Surrogate-model predictions (not first-principles results)

[ML-HSE] Re3Se4Cl (P-1): predicted min. direct gap (incl. SOC) = 1.81 eV
[ML-r²SCAN] ScNb4Ru5 (P4/mmm): bulk modulus of elasticity = 215 GPa